crystal; space group; case; theory; remark; result
Gd2 O2 Se3 V2; C2/m, No. 12; Vac_O (q = 0), O-rich; ML-DFT-r2SCAN; -; formation energy 6.42 eV
SrMnGe2O6; C2/c; at 300 K; ML-r2SCAN+U; -; lattice contribution to thermal conductivity in the isotopically pure limit 4.7 W m⁻¹ K⁻¹
junction between In₀.₃₇₅Al₀.₆₂₅P₀.₉₃₇₅Sb₀.₀₆₂₅ and HgₓCd₁₋ₓS (x = 0.375) (substrate: InP(001)); -; -; ML-HSE06 + SOC; this method failed a lab check; conduction-band offset (Hg₀.₃₇₅Cd₀.₆₂₅S minus In₀.₃₇₅Al₀.₆₂₅P₀.₉₃₇₅Sb₀.₀₆₂₅) -0.93 eV
Hg2 Sr1 Te3; R3̄, No. 148; (101̄7) surface; ML-DFT-r2SCAN; -; ionization potential 5.19 eV
Rb₂Ni(H₂P₂O₇)₂·2H₂O; P1̄, No. 2; (100) surface; ML-r2SCAN+U; -; γ_surf 0.22 J/m2
Ca4SnO5; P21/m; -; ML-DFT-r2SCAN; without LO-TO splitting; maximum zone-center phonon frequency (no LO-TO splitting) 552 cm^-1
ordered Zr₀.₇₅Ti₀.₂₅Au; P4mm, No. 99; -; ML-DFT-r2SCAN; -; shear modulus of elasticity 56 GPa
As4 In2 Si1 Zn1; I4̄2m, No. 121; -; ML-DFT-r2SCAN; -; lattice contribution to the thermal conductivity at 300 K (directional average, single isotope per element, r2SCAN + BTE) 13.2 W m⁻¹ K⁻¹
interface between CoAl(110) and LaScO₃(010); -; -; ML-r2SCAN+rVV10; this method failed a lab check; work of separation (WoS) 1.44 J/m2
junction between CaSnO₃ and CaSnO₃ (substrate: SrTiO₃(001)); -; -; an ML model of a dielectric-dependent hybrid + SOC; this method failed a lab check; conduction-band offset (second layer minus the first layer) -0.01 eV
Lu1 O4 Sn1; C2/c, No. 15; (110) surface; ML-DFT-r2SCAN; -; γ_surf 1.24 J/m2
crystalline Y on an a-ZrO₂ substrate; -; -; ML-DFT-r2SCAN; "a learned potential made the glass; this method failed a lab check"; gate electrode EWF 3.51 eV